Values estimated by a neural network for real and hypothetical materials.

Crystal; Space group; Functional; Effective hole mass [m_e]
NaAsTeO6; P-31c; ML-r²SCAN; 8.4
ZnFe2(SO3)4; Pc; ML-r2SCAN+U; 13.7
Zn32O16TeS15; Cmme; ML-r²SCAN; 1.32
C4H3ClO4; P-1; ML-r2SCAN+rVV10; 7.2
BaSn4HgGeS10; P2_1/m; ML-r2SCAN+rVV10; 1.36
LiPbAs3O9; P-1; ML-r²SCAN; 2.82
La2LuB3N6; P-1; ML-r2SCAN+rVV10; 1.47
CaVO3; Cmcm; ML-r2SCAN+U; 15.2
C8H7BrClBiO; P-1; ML-r2SCAN+rVV10; 4.9
H25C28N11O7; P-1; ML-r²SCAN; 10.9
Sr2BiGaTe5; Cmc2_1; ML-r2SCAN+rVV10; 0.59
KSrBiTeO6; P1; ML-r²SCAN; 0.93